Rough figures, taken from calculations and perturbed at random

wurtzite AlN in P63mc, O on N's site next to Zn on Al's site | approximate HSE06 (remark: at or just beyond a band edge in HSE06) | transition level above valence band (0/-2) 5.23 eV
GaN, P-for-N substitution next to a N-site vacancy (PN–VN) | approximate HSE06 | binding energy (positive if they attract) (P_N(0) + v_N(+1) → P_N–v_N(+1)) 0.39 eV
InGaZnO4 in P2/m, Hf-for-In substitution next to an interstitial F atom (Hf_In–F_i), an ordered alloy | approximate HSE06 (remark: the host may rearrange around Hf_In–F_i(+1); Hf_In–F_i can rearrange into a lower defect) | transition level above valence band (+1/0) 0.74 eV
baddeleyite-type HfO2, Mg-for-Hf substitution next to an O-site vacancy (MgHf–VO) | approximate HSE06 (remark: the host may rearrange around Mg_Hf–v_O(+2)) | transition level above valence band (+2/0) 0.78 eV
GaAs, O-for-As substitution next to an interstitial H atom (O_As–H_i) | approximate HSE06 | binding energy (positive if they attract) (between neutral defects) 2.43 eV
α-Al2O3 in R-3c, Mg-for-Al substitution next to an Al-site vacancy (MgAl–VAl) | approximate HSE06 (remark: Mg_Al–v_Al(+2) can rearrange into a lower defect; the host may rearrange around Mg_Al–v_Al(+2); Mg_Al–v_Al(+1) can rearrange into a lower defect; the host may rearrange around Mg_Al–v_Al(+1); Mg_Al–v_Al can rearrange into a lower defect) | transition level below conduction band (+2/+1) 7.39 eV
C in Fd-3m, substitutional O next to substitutional O (OC–OC) | approximate HSE06 | transition level above valence band (0/-1) 3.5 eV
alpha-quartz SiO2, Mg-for-Si substitution next to a Zr-for-Si substitution (MgSi–ZrSi) | approximate HSE06 (remark: Mg_Si–Zr_Si(0) has rearranged away from the named sites; the host may rearrange around Mg_Si–Zr_Si(0); the host may rearrange around Mg_Si(0)) | binding energy (positive if they attract) (Mg_Si(0) + Zr_Si(0) → Mg_Si–Zr_Si(0)) 2.21 eV
HfZrO4 in Pc, Mg-for-Hf substitution next to an Y-for-Hf substitution (MgHf–YHf), an ordered alloy | approximate HSE06 (remark: Mg_Hf–Y_Hf(-3) can rearrange into a lower defect; Mg_Hf–Y_Hf can rearrange into a lower defect) | binding energy (positive if they attract) (Fermi level at mid-gap) 0.07 eV
ZrO2 in P21/c, Ca migration by the interstitial mechanism, monoclinic, charge +2 | approximate r2SCAN | migration barrier (within the (-1 0 2) plane) 2.06 eV